* Rb2SbOF5 (I4mm, No. 107): ML-r2SCAN estimated slope of E_g versus the natural logarithm of volume -1.0 eV
* Ag2SnF6 (P-31m, No. 162): ML-r2SCAN+U estimated slope of E_g versus the natural logarithm of volume 2.6 eV
* NbTe3O9 (Cc): ML-r2SCAN estimated slope of E_g versus the natural logarithm of volume 0.1 eV
* SrLaAsTe (R3m): ML-r2SCAN+rVV10 estimated slope of E_g versus the natural logarithm of volume 2.5 eV
* ZrSnSiO6 (Cm, No. 8): ML-r2SCAN+rVV10 estimated slope of E_g versus the natural logarithm of volume -7.3 eV
* Nd5Mo4O16 (P1, No. 1): ML-r2SCAN+U (remark: 4f levels left out) estimated slope of E_g versus the natural logarithm of volume 1.4 eV
* C22H20N2O8 (P-1, No. 2): ML-r2SCAN+rVV10 estimated slope of E_g versus the natural logarithm of volume 1.2 eV
* trifluoramine oxide (NOF3) (P212121, No. 19): ML-r2SCAN+rVV10 estimated slope of E_g versus the natural logarithm of volume 0.1 eV
* Fe3InO6 (R-3, No. 148): ML-r2SCAN estimated slope of E_g versus the natural logarithm of volume 0.0 eV
* Zn3Ga2F8 (C2/m): ML-r2SCAN+rVV10 estimated slope of E_g versus the natural logarithm of volume 3.0 eV
* Zn2(SeO4)(TeO3) (P21, No. 4): ML-r2SCAN estimated slope of E_g versus the natural logarithm of volume 0.0 eV
* La3AuSnS7 (P63, No. 173): ML-r2SCAN+rVV10 estimated slope of E_g versus the natural logarithm of volume 0.3 eV
* Ca2Ge3O8 (P21/c): ML-r2SCAN estimated slope of E_g versus the natural logarithm of volume -4.5 eV
* Rb2SiSb2 (Ibam, No. 72): ML-r2SCAN estimated slope of E_g versus the natural logarithm of volume 0.6 eV
* CsCd2Si3HO9 (C2/m, No. 12): ML-r2SCAN estimated slope of E_g versus the natural logarithm of volume -3.4 eV
* zinc diselenide (ZnSe2) (Pa-3, No. 205): ML-r2SCAN estimated slope of E_g versus the natural logarithm of volume 0.1 eV